Please note that all values here are machine-learned estimates of the indicated method's results, not actual calculations or measurements. Some random noise has been added.

Entry for the (Fᵢ–B_In) defect complex in Ga1 In1 O4 Zn1 (P2/m, no. 10, ordered arrangement of the alloy atoms): estimated HSE06 binding energy (positive if they attract) (between neutral defects) = 1.8 eV.
The estimated r²SCAN result for the dopant segregation energy (best interface site relative to the semiconductor interior, negative if the interface is preferred) of the Na interstitial at the plane of contact between Hf₅Si₃ (Mn5Si3 type) and silicon(111) (remark: an idealized interface) is -0.7 eV.
Within the estimated HSE06 approximation, the pairing energy (isolated neutral defects minus neutral pair, positive if bound) for monolayer tungsten disulfide with Pd on the W sublattice sitting right next to the S monovacancy takes the value about 1.6 eV.
This section concerns the zinc-palladium pair (Zn_i–Pd_Mo) in 2H-MoS2, whose binding energy E_b (positive = bound) for neutral defects in estimated HSE06 is about 1.7 eV.
